Properties predicted by machine learning for materials that may not exist (not calculations):

[ML-r2SCAN+rVV10 with HSE06 band edges] Er2O2Se(0001) covered by Co2FeGa(110) (remark: this method failed a lab check; 4f levels left out): electron barrier = 1.5 eV
[ML-r2SCAN+rVV10 with HSE06 band edges] Mg4Ta2O9(0001) covered by Pd2Si(0001) (remark: this method failed a lab check): electron barrier = 2.6 eV
[ML-r2SCAN+rVV10 with HSE06 band edges] P63/mmc NiSb(0001) on Cmc21 BaMgF4(010) (remark: this method failed a lab check): electron barrier = 2.7 eV
[ML-r2SCAN+rVV10 with HSE06 band edges] ZnGa2O4(100) covered by CoB(001) (remark: this method failed a lab check): electron barrier = 0.9 eV
[ML-r2SCAN+rVV10 with HSE06 band edges] ZnGa2O4(100) covered by VP(10-10), fit 2 (remark: this method failed a lab check): electron barrier = 0.5 eV
[ML-r2SCAN+rVV10 with HSE06 band edges] GeSe(100) covered by TaO2(101) (remark: this method failed a lab check): electron barrier = 0.1 eV
[ML-r2SCAN+rVV10 with HSE06 band edges] AlInAs2(100) [zincblende (110)] covered by LaSn3(100) (remark: this method failed a lab check): electron barrier = 0.7 eV
[ML-r2SCAN+rVV10 with HSE06 band edges] R3m NiS(02-21) on Pnma CaZrO3(100) (remark: this method failed a lab check): electron barrier = 2.5 eV
[ML-r2SCAN+rVV10 with HSE06 band edges] PbI2(0001) [4H polytype] covered by Ru5Si3(110) (remark: this method failed a lab check): electron barrier = 0.0 eV
[ML-r2SCAN+rVV10 with HSE06 band edges] SrO(100) covered by SrRuO3(101) (remark: this method failed a lab check): electron barrier = 2.4 eV
[ML-r2SCAN+rVV10 with HSE06 band edges] CaO(100) covered by Nb3Sn(111) (remark: this method failed a lab check): electron barrier = 1.3 eV
[ML-r2SCAN+rVV10 with HSE06 band edges] Sn2S3(001) covered by TiAl(001) (remark: this method failed a lab check): electron barrier = 0.5 eV
[ML-r2SCAN+rVV10 with HSE06 band edges] MgGeP2(100) covered by Au(111) (remark: this method failed a lab check): electron barrier = 1.2 eV
[ML-r2SCAN+rVV10 with HSE06 band edges] Li2S(111) covered by Pt(111) (remark: this method failed a lab check): electron barrier = 2.1 eV
[ML-r2SCAN+rVV10 with HSE06 band edges] ScF3(100) covered by MoC(10-10) (remark: this method failed a lab check): electron barrier = 3.2 eV
[ML-r2SCAN+rVV10 with HSE06 band edges] Pm-3m LaPb3(110) on Pnma Sb2S3(100) (remark: this method failed a lab check): electron barrier = 0.3 eV
[ML-r2SCAN+rVV10 with HSE06 band edges] P21/m ZrTe3(001) on P4/nmm NdOCl(001) (remark: this method failed a lab check; 4f levels left out): electron barrier = 3.1 eV
[ML-r2SCAN+rVV10 with HSE06 band edges] ZnSiO3(100) covered by Mg(0001) (remark: this method failed a lab check): electron barrier = 1.0 eV
[ML-r2SCAN+rVV10 with HSE06 band edges] BaZrO3(100) covered by ZrH2(101) (remark: this method failed a lab check): electron barrier = 0.8 eV
[ML-r2SCAN+rVV10 with HSE06 band edges] Nb2O5(100) covered by WC(10-11) (remark: this method failed a lab check): electron barrier = 0.5 eV
[ML-r2SCAN+rVV10 with HSE06 band edges] P63/mmc WB2(0001) on P3121 AlAsO4(01-12) (remark: this method failed a lab check): electron barrier = 1.4 eV
[ML-r2SCAN+rVV10 with HSE06 band edges] CaGa2As2(11-20) covered by V2GaC(0001) (remark: this method failed a lab check): electron barrier = 0.6 eV
[ML-r2SCAN+rVV10 with HSE06 band edges] MgB7(011) covered by Pt(110) (remark: this method failed a lab check): electron barrier = 1.3 eV
[ML-r2SCAN+rVV10 with HSE06 band edges] TlBiS2(0001) covered by Co2MnSi(110), fit 2 (remark: this method failed a lab check): electron barrier = -0.2 eV
[ML-r2SCAN+rVV10 with HSE06 band edges] In2O3(110) covered by HoTe(100) (remark: this method failed a lab check; 4f levels left out): electron barrier = -0.5 eV
[ML-r2SCAN+rVV10 with HSE06 band edges] AlInN2(010) [wurtzite (10-10)] covered by Ni(111) (remark: this method failed a lab check): electron barrier = 0.8 eV
[ML-r2SCAN+rVV10 with HSE06 band edges] cubic LaAlO3(110) covered by TaB2(0001) (remark: this method failed a lab check): electron barrier = 0.7 eV
[ML-r2SCAN+rVV10 with HSE06 band edges] AlSb(100) covered by In(101) (remark: this method failed a lab check): electron barrier = 1.1 eV
[ML-r2SCAN+rVV10 with HSE06 band edges] P4/mmm NbRu(101) on Fm-3m CaO(100), fit 2 (remark: this method failed a lab check): electron barrier = 1.5 eV
[ML-r2SCAN+rVV10 with HSE06 band edges] Ca3GeO(001) covered by NbB(010) (remark: this method failed a lab check): electron barrier = 0.6 eV
[ML-r2SCAN+rVV10 with HSE06 band edges] Fm-3m NbN(100) on Fd-3m ZnGa2O4(100) (remark: this method failed a lab check): electron barrier = 0.6 eV
[ML-r2SCAN+rVV10 with HSE06 band edges] Pm-3m SrMg(110) on Pm-3m LaAlO3(110) (remark: this method failed a lab check): electron barrier = 0.4 eV